Output of a DFT surrogate for real and hypothetical materials (not first-principles results):

When amorphous Ta56Ge44 oxynitride with 7% N is calculated with an ML model of a learned potential, the density is 5.39 g/cm³.

We ran ML-r²SCAN with HSE06 band edges on the GaN(0001̄)/MgIn interface (remark: this method failed a lab check) and found that its electron barrier is 0.40 eV.

When the trigonal PtSe₂(0001)/cubic NbFeSb(110) contact is calculated with ML-r²SCAN+rVV10 with HSE06 band edges (remark: this method failed a lab check), the electron barrier is 0.54 eV.

We ran ML-DFT-r2SCAN on the GaAs(001)/PdH interface and found that its interface energy is 0.12 J/m².